ML estimates for possibly hypothetical materials:

Hf (hafnium) [P6<sub>3</sub>/mmc], Ru as a dilute alloying solute
functional: ML-DFT-r2SCAN
heat of solution with respect to the pure elemental solute: 0.5 eV

NaLiAl<sub>2</sub>Te<sub>4</sub> [Pc]
functional: ML-DFT-HSE06
high-frequency dielectric constant: 5.2

YScSe<sub>3</sub>O<sub>9</sub> [P6<sub>3</sub>/m]
functional: ML-DFT-r2SCAN
G-modulus: 16 GPa

Zr<sub>3</sub>N<sub>4</sub> (zirconium(IV) nitride) [Pnma], at T = 300 K
functional: ML-DFT-r2SCAN
lattice thermal conductivity without isotope scattering: 5 W m⁻¹ K⁻¹